Approximate values from a learned model:

Formula; Symmetry; System; Theory; Remark; Result
In0.5Ga0.5As0.9375Sb0.0625/In0.5625Al0.4375As0.75P0.25 heterojunction, pseudomorphic on In0.875Al0.125P(001); -; -; ML-HSE06 with spin–orbit coupling; this method failed a lab check; ΔE_v (In0.5Ga0.5As0.9375Sb0.0625 relative to In0.5625Al0.4375As0.75P0.25) 0.44 eV
amorphous Y45Si31Al24 oxide; -; -; ML-r²SCAN+rVV10; a learned potential made the glass; per-atom formation energy -3.46 eV per atom
SrNiCu2; R-3m; -; ML-r²SCAN; -; incompressibility 73 GPa
NiSc2O5; No. 2; Ni and Sc on each other's sites, charge: 0; ML-r²SCAN+U; -; formation energy of a pair of neighbouring anti-site defects 1.12 eV
PdSi10N2H10Cl4; No. 12; -; ML-r²SCAN+rVV10; -; electron band mass 1.44 m_0
Sn4AlO3; No. 194; (10-10) facet; ML-r²SCAN; -; surface energy per unit area 0.48 J/m²
amorphous (SiO2)0.773(K2O)0.117(Na2O)0.11; -; -; ML-r²SCAN with HSE06's shift; "a learned potential made the glass; this method failed a lab check"; estimated Tauc-plot optical bandgap 5.77 eV
SrPt3B; No. 99; -; ML-r²SCAN; -; intrinsic resistivity at 300 K 8.5 uOhm cm
Hf5Al3C; No. 188; (0001) facet; ML-r²SCAN; -; WF 3.62 eV
ZnS0.375Se0.3125Te0.3125/GaAs1−xPx (x = 0.5) heterojunction, pseudomorphic on AlAs(001); -; -; ML-HSE06 with spin–orbit coupling; this method failed a lab check; ΔE_v (ZnS0.375Se0.3125Te0.3125 relative to GaAs0.5P0.5) -0.38 eV
In4Ga12Sn3P6Se9; No. 121; (102) facet; ML-r²SCAN; -; surface energy per unit area 0.62 J/m²
InxGa1−xAs (x = 0.9375)/InxGa1−xAs (x = 0.75) heterojunction, pseudomorphic on InP(110); -; -; ML-HSE06 with spin–orbit coupling; this method failed a lab check; ΔE_v (In0.9375Ga0.0625As relative to In0.75Ga0.25As) 0.08 eV
film of CuPd (110) on NiSi2 (110); -; -; ML-r²SCAN+rVV10; this method failed a lab check; work of separation 3.53 J/m²
SnAs4O7; No. 31; O self-interstitial (O_i); ML-r²SCAN with HSE06 band edges; further charges may be stable; (+1/0) charge transition level above the VBM 0.72 eV
film of Pt3Sn (111) on LaGaO3 (010); -; -; ML-r²SCAN+rVV10 with HSE06 band edges; -; E_c − E_F at the interface 3.26 eV
amorphous (Al2O3)0.613(SiO2)0.387; -; -; ML-r²SCAN; a learned potential made the glass; ΔE_form -3.06 eV per atom
amorphous Ge24As9Te67; -; -; ML-r²SCAN+rVV10; a learned potential made the glass; per-atom formation energy 0.08 eV per atom
Dy5Tl3; No. 140; Tl and Dy on each other's sites, charge: 0; ML-r²SCAN; -; formation energy of a pair of neighbouring anti-site defects 1.82 eV
CuNiF7; No. 155; -; ML-r²SCAN+U; -; hole effective mass m_h* 4.5 m_0
ordered Cs2K0.5Li0.5ScCl6; No. 115; -; ML-r²SCAN+rVV10; -; estimated band-gap energy 4.36 eV
Sc3AgZn2; P4/mmm; -; ML-r²SCAN; -; incompressibility 84 GPa
KSi3As2P; No. 55; -; ML-r²SCAN; -; ε_∞ 7.09
SrSnO3/PbHfxTi1−xO3 (x = 0.25) heterojunction, pseudomorphic on SrHfO3(001); -; -; an ML model of a dielectric-dependent hybrid with spin–orbit coupling; this method failed a lab check; ΔE_v (SrSnO3 relative to PbHf0.25Ti0.75O3) -1.56 eV
Tm6Ni2Pb; Immm; -; ML-r²SCAN; -; formation enthalpy -0.42 eV per atom
amorphous (In2O3)0.407(ZnO)0.519(Ga2O3)0.074; -; -; ML-r²SCAN; a learned potential made the glass; static relative permittivity ε_r 14.8
amorphous ZrO2 covered by crystalline ZrAlC2, interfacial oxygen 7 nm⁻²; -; -; ML-r²SCAN; a learned potential made the glass; rigid work of separation 2.94 J/m²
HfTe2; No. 94; -; ML-r²SCAN+rVV10; -; average linear thermal expansivity at T = 300 K 12.2 10⁻⁶/K
CuAuSn2; No. 161; (01-18) facet; ML-r²SCAN; -; WF 4.38 eV
In9Ga2FeTe12; Pm-3m; Ga and In on each other's sites, charge: 0; ML-r²SCAN+rVV10; -; formation energy of a pair of neighbouring anti-site defects -0.06 eV
β-AlInxGa1−xO3 (x = 0.5)/β-AlGaO3 heterojunction, pseudomorphic on β-Al0.25Ga1.75O3(010); -; -; an ML model of a dielectric-dependent hybrid with spin–orbit coupling; this method failed a lab check; ΔE_v (β-AlIn0.5Ga0.5O3 relative to β-AlGaO3) -0.02 eV
amorphous Nb51Te44Ta5 oxide; -; -; ML-r²SCAN; a learned potential made the glass; static relative permittivity ε_r 25.6
Mg4GeW2O12; R-3; -; ML-r²SCAN; -; ε(0) 21.5